RhPCl₂ in P3m1, #156; ML-r2SCAN+rVV10; mh*: 2.31 m₀
C₁₄H₁₀ClAs₃Pt in C2/c, #15; ML-r2SCAN+rVV10; mh*: 5.9 m₀
Li5VGeO7 in C2/m; ML-r2SCAN; mh*: 2.71 m₀
C₁₆H₁₂I₂ in R3̄m, #166; ML-r2SCAN+rVV10; mh*: 3.04 m₀
MoSb₂O₆ in C2/m, #12; ML-r2SCAN+rVV10; mh*: 1.32 m₀
Fr2GeI2Br4 in I4/mmm; ML-r2SCAN+rVV10; mh*: 1.23 m₀
Zn₄Bi₆S₁₈ in C2/m, #12; ML-r2SCAN+rVV10; mh*: 1.27 m₀
Cd₇Al₇Mg₅Sb₇Se₈S₄ in Pm, #6; ML-r2SCAN; mh*: 0.41 m₀
CsScZrS4 in Imma; ML-r2SCAN; mh*: 0.79 m₀
C₅H₈N₂O₂ in Pnma, #62; ML-r2SCAN+rVV10; mh*: 5.5 m₀
Fr2AgNbSe4 in Fddd; ML-r2SCAN+rVV10; mh*: 1.72 m₀
VAl₂I₈ in C2/c, #15; ML-r2SCAN+U+rVV10; mh*: 13.0 m₀
SnZn₃O₅ in Pmma, #51; ML-r2SCAN; mh*: 2.08 m₀
PbLiO₂F in P2₁/m, #11; ML-r2SCAN+rVV10; mh*: 3.10 m₀
GaAsSe in Pbam, #55; ML-r2SCAN; mh*: 0.73 m₀
AlBe₂AgSe₃O in Cm, #8, carriers: holes; ML-HSE06 with spin-orbit coupling where it matters, averaged at 300 K, over all directions; average effective mass of holes with the HSE06 hybrid functional: 0.65 m₀
VCeKO₅ in P4₂mc, #105; ML-r2SCAN; mh*: 2.97 m₀
TiAg₂Cs₂Te₄ in C222, #21; ML-r2SCAN+rVV10; mh*: 0.65 m₀
Os₄MoRb₂O₂F₂₄ in P1̄, #2; ML-r2SCAN+rVV10; mh*: 29.9 m₀
Sr2SeO5 in Pnma; ML-r2SCAN; mh*: 3.6 m₀
CrIn₃Se₆ in Pnnm, #58; ML-r2SCAN; mh*: 1.17 m₀
SnBiSe₂Br in Pnma, #62; ML-r2SCAN+rVV10; mh*: 1.03 m₀
W2CoAsO6 in R3; ML-r2SCAN+U; mh*: 2.82 m₀
La₂BaH₈ in Immm, #71; ML-r2SCAN; mh*: 0.62 m₀